Formula & Space group & Theory & α at 589 nm (direct transitions only) [per μm] \\
\hline
TaSi2H6SeCl5 & Cmc21 & ML-r2SCAN+rVV10 shifted to the HSE06 gap & 0.0 \\
Be$_{13}$C$_5$N$_2$ & #8 & ML-r2SCAN shifted to the HSE06 gap & 0.0 \\